Machine-learning estimates, not calculations

4H-SiC, Sc_Si substitutional defect as a nearest neighbour of the Cl-on-C substitution / estimated HSE06 / defect-pair binding energy for Cl_C(+2) + Sc_Si(-1) → Cl_C–Sc_Si(+1): 1.81 eV
wurtzite AlN, nearest-neighbour pair of the Ca_Al substitutional defect and Fe at a site normally held by Al / surrogate HSE06 / fixed-charge binding energy for Ca_Al(-1) + Fe_Al(-1) → Ca_Al–Fe_Al(-2): -0.43 eV
monoclinic HfO2, zirconium at a hafnium site paired with interstitial chromium / ML-estimated HSE06 / binding energy (positive if they attract) (Zr_Hf(0) + Cr_i(-1) → Zr_Hf–Cr_i(-1)): 0.15 eV
silicon, nearest-neighbour pair of an extra Mn atom between lattice sites and a single N interstitial / ML-predicted HSE06 / charge-neutral pair binding energy: 2.47 eV
Al2O3, interstitial Ta with charge +1, θ-phase / ML-estimated r2SCAN / migration enthalpy: 0.95 eV
bixbyite In2O3, Lu_In-N_i pair / ML-estimated HSE06 / binding energy (positive if they attract) (between neutral defects): 0.3 eV
monoclinic ZrO2, I at a site normally held by O directly beside Te occupying one O site / estimated HSE06 (remark: shallow levels aren't counted) / transition level below conduction band (+7/+5): 4.77 eV
C [Fd-3m], complex of substitutional Mo on the C sublattice and Si substituting for C / estimated HSE06 / binding energy (positive if they attract) (Mo_C(+2) + Si_C(0) → Mo_C–Si_C(+2)): -0.77 eV
wurtzite gallium(III) nitride [#186], complex formed by interstitial vanadium and interstitial H / ML-predicted hybrid DFT (HSE06) (remark: shallow levels aren't counted) / transition level below conduction band (+3/+2): 2.3 eV
hexagonal La2O3, Na in place of one La atom beside B at a La site / ML-estimated HSE06 / neutral complex dissociation energy: 0.76 eV
fluorite CeO2, Na on Ce's site next to Se on O's site / ML-estimated HSE06 (remark: shallow levels aren't counted) / thermodynamic -1/-3 level above the valence band: 2.02 eV
GaAs [F-43m], interstitial F atom in charge state +1, zinc-blende / ML-HSE06 / migration barrier: 1.72 eV
HfZrO4 [Pc], complex of substitutional Ca on the Hf sublattice and the Zr vacancy, an ordered alloy / ML-predicted HSE06 (remark: shallow levels aren't counted) / ε(0/-2) − E_V: 1.41 eV
zincite (ZnO), one Li atom in an interstitial position paired with interstitial Zn at nearest-neighbour distance / surrogate HSE06 / binding energy at E_F = mid-gap: -0.82 eV
rutile TiO2, Sn on Ti's site next to W on Ti's site / surrogate HSE06 (remark: shallow levels aren't counted) / +1/0 level, VBM-referenced: 3.11 eV
wurtzite BeO, vacancy left by a missing O atom and one Hf atom in place of a host Be atom on neighbouring sites / surrogate HSE06 / binding energy (attraction positive) for Hf_Be(-2) + v_O(-2) → Hf_Be–v_O(-4): 5.13 eV